| Formula | Theory | Remark | Work of separation [J/m²] |
|---|---|---|---|
| In₂Si₂O₇(110) covered by GaP(111)B | ML-r²SCAN+rVV10 | this method failed a lab check | 1.13 |
| I4/mcm Nb5Si3(101) on Pm-3m KZnF3(110) | ML-r²SCAN+rVV10 | this method failed a lab check | 1.52 |
| Ag₂BaSnS₄(001) covered by Mg(0001) | ML-r²SCAN+rVV10 | this method failed a lab check | 0.94 |
| I-42d CuBSe2(101) on P63/mmc InGaO3(11-20), fit 2 | ML-r²SCAN+rVV10 | this method failed a lab check | 1.02 |
| F-43m GaSb(110) on Im-3m W(110) | ML-r²SCAN+rVV10 | this method failed a lab check | 2.60 |
| GdNbO₄(110) covered by WN(0001) | ML-r²SCAN+rVV10 | this method failed a lab check | 1.71 |
| Mg₂NF(001) covered by ZnIn₂Se₄(100) | ML-r²SCAN+rVV10 | this method failed a lab check | 0.39 |
| NbGe₂(101̄0) covered by monoclinic MoO₂(101̄), fit 2 | ML-r²SCAN+rVV10 | this method failed a lab check | 1.99 |
| La₂O₂S(0001) covered by hexagonal Co(0001) | ML-r²SCAN+rVV10 | this method failed a lab check | 1.32 |
| Ge₂ON₂(110) covered by WN(0001) | ML-r²SCAN+rVV10 | this method failed a lab check | 3.61 |
| Te(101̄0) covered by Mg₂GeO₄(111) | ML-r²SCAN+rVV10 | this method failed a lab check | 0.96 |
| Pnma SnS(100) on P4/mmm MnPd(110) | ML-r²SCAN+rVV10 | this method failed a lab check | 1.39 |